LiScBr4 in P2/c by ML-r2SCAN+rVV10 → mean electron mass 3.9 electron masses
Ag6CdCl8 in Fm-3m by ML-r2SCAN+rVV10 → mean electron mass 0.30 electron masses